Formula  Space group  Functional  Remark  Result
ScRh3 contact on InGaP2 (001)  -  ML-r²SCAN with HSE06 band edges  this method failed a lab check  hole barrier 1.0 eV
Lu(OH)3  P3  ML-r2SCAN  -  electron polaron mass 0.8 m_e